ML-r²SCAN gives Ba2MgSi2O7 (C2/c) a distance to the next valence band of 0.00 eV.

ML-r²SCAN gives orthorhombic Ba2AsO3N (Pnma) a distance to the next valence band of 0.00 eV.

ML-r2SCAN+rVV10 gives Sn2Se3O (Cm) a distance to the next valence band of 0.20 eV.

ML-r²SCAN predicts that KTlF4 (P31) has a distance to the next valence band of 0.00 eV.

ML-r2SCAN+rVV10 gives In2GeSe (I-42d) a distance to the next valence band of 0.00 eV.

ML-r2SCAN+rVV10 gives monoclinic ZnSbS2 (P21/c) a distance to the next valence band of 0.01 eV.

ML-r²SCAN predicts that monoclinic Nd2CuSiGe2O10 (P21/c) has a distance to the next valence band of 0.00 eV.

ML-r²SCAN predicts that tetragonal lithium thorium fluoride (LiThF5) (I41/a) has a distance to the next valence band of 0.00 eV.

ML-r2SCAN+rVV10 gives monoclinic N9H16O5 (P21) a distance to the next valence band of 0.00 eV.

ML-r²SCAN gives Sr3Ca2Hf2N6 (C2/c) a distance to the next valence band of 0.03 eV.

ML-r2SCAN+rVV10 gives triclinic LiAsCl14 (P1) a distance to the next valence band of 0.03 eV.

ML-r²SCAN predicts that Cu4PbF10 (Pmn21) has a distance to the next valence band of 0.00 eV.

ML-r2SCAN+rVV10 predicts that Cs2BeBr4 (Pnma) has a distance to the next valence band of 0.00 eV.

ML-r2SCAN+rVV10 predicts that C12H16Cl2O3Se (P-1) has a distance to the next valence band of 0.05 eV.

ML-r²SCAN predicts that hexagonal K2PoO3 (P63/mcm) has a distance to the next valence band of 0.03 eV.

ML-r2SCAN+rVV10 predicts that triclinic C16H17Cl3O4 (P-1) has a distance to the next valence band of 0.03 eV.